Estimated by a model fitted to DFT

Q: What does ML-DFT-r2SCAN give for Sc migration by the interstitial mechanism in Si (Fd-3m) (diamond-cubic, charge 0)?
A: The migration barrier is 1.96 eV.